Estimated by a model fitted to DFT

ML-estimated r2SCAN+rVV10 gives P4/nmm SmSF(001) on F-43m GaAs(100) a work of separation of 0.85 J/m². ML-estimated r2SCAN+rVV10 gives a film of rhombohedral PdCoO2 (01-15) on trigonal Ag2F (10-10) a work of separation of 1.65 J/m². ML-estimated r2SCAN+rVV10 gives a film of L12 ThRh3 (100) on bcc Nb (110) a work of separation of 5.34 J/m². ML-estimated r2SCAN+rVV10 predicts that a film of cubic CdS (110) on tetragonal AgLaOS (102) has a work of separation of 0.73 J/m². ML-estimated r2SCAN+rVV10 gives I-42d CaGeN2(001) on P-3m1 CaMg2Sb2(0001) a work of separation of 1.39 J/m². ML-estimated r2SCAN+rVV10 predicts that Pmmn TaNi3(001) on C2/c LaNbO4(110) (remark: this method failed a lab check: work of separation) has a work of separation of 1.17 J/m². ML-estimated r2SCAN+rVV10 predicts that a film of bcc V (110) on orthorhombic Rh2S3 (010) (remark: this method failed a lab check: work of separation) has a work of separation of 4.32 J/m². ML-estimated r2SCAN+rVV10 gives a film of monoclinic Al2Ge2O7 (110) on scheelite CaWO4 (101) a work of separation of 1 J/m². ML-estimated r2SCAN+rVV10 predicts that a film of cubic ZrN (100) on tetragonal AgAlS2 (103) (remark: this method failed a lab check: work of separation) has a work of separation of 1.26 J/m². ML-estimated r2SCAN+rVV10 predicts that a film of hexagonal Zr5Al3C (0001) on trigonal SrZn2P2 (0001) (remark: this method failed a lab check: work of separation) has a work of separation of 2.12 J/m². ML-estimated r2SCAN+rVV10 gives a film of fcc Al (111) on rhombohedral RbNdS2 (10-11) (remark: this method failed a lab check: work of separation) a work of separation of 0.42 J/m². ML-estimated r2SCAN+rVV10 predicts that a film of fluorite CaF2 (110) on trigonal Se (10-10) has a work of separation of 0.24 J/m². ML-estimated r2SCAN+rVV10 predicts that Fm-3m PbSe(110) on I-42d CuAlTe2(001) has a work of separation of 0.43 J/m². ML-estimated r2SCAN+rVV10 predicts that a film of cubic ZrRh3 (110) on chalcopyrite CaGeN2 (001) (remark: this method failed a lab check: work of separation) has a work of separation of 2.97 J/m². ML-estimated r2SCAN+rVV10 predicts that Zn(0001) on ZnGa2O4(001) (spinel structure) (remark: this method failed a lab check: a work of adhesion's change between two substrates) has a work of separation of 1.07 J/m². ML-estimated r2SCAN+rVV10 predicts that Cmcm CaSO4(010) on P212121 ZnO2H2(001) has a work of separation of 0.97 J/m².